| Crystal | Space group | Case | Method | Remark | Result |
|---|---|---|---|---|---|
| Bi3Pd6Ru8Pt4 | R-3m | - | ML-r2SCAN | - | formation energy -0.01 eV/atom |
| BO₄Sb | I4₁/amd, tetragonal | (101) slab | an ML model of the study of adsorption in HSE06+D4 (starting from r²SCAN's structures) | - | adsorption energy of OH by HSE06+D4 2.07 eV |
| WNiCo6 | C2/m | - | ML-r2SCAN | - | plasma frequency 3.72 eV |
| Immm Li2PdO2(001) on P63/mmc WSe2(0001) | - | - | ML-r²SCAN+rVV10 | this method failed a lab check | work of separation 0.42 J/m² |
| Pnnm FeAs2(001) on Cmcm CaPtO3(011) | - | - | ML-r²SCAN+rVV10 with HSE06 band edges | - | valence offset (film less substrate) 0.74 eV |
| GaS₃SiY₅ | Cm, monoclinic | - | ML-r2SCAN | - | formation energy -1.70 eV/atom |
| F₈Fe₃Li | P1̄, triclinic | (302̄) slab | ML-r²SCAN+U | - | ionization energy 5.93 eV |
| AgZnGaS3 | C2221 | - | ML-r2SCAN | - | electronic permittivity by r2SCAN 5.97 |